compound; symmetry; theory; bulk modulus B [GPa]
orthorhombic AgBiTe; Pmn21; ML-r2SCAN meta-GGA; 43.6
triclinic Ag3CuSiO7As; P-1; ML-r2SCAN+U; 73
NaTi2InF11; C2/m; ML-r2SCAN+U; 41.0
tetragonal Bi2Sn2Pt; P4bm; ML-r2SCAN+rVV10; 70
rhombohedral GeAs2Se4; R-3m; ML-r2SCAN meta-GGA; 34.5
monoclinic RuGd2O6; C2/c; ML-r2SCAN+U; 120
Na3Ca5Hf3SnBi10Se; Pm; ML-r2SCAN meta-GGA; 38.5
hexagonal CoLi2Si3; P63/mmc; ML-r2SCAN meta-GGA; 101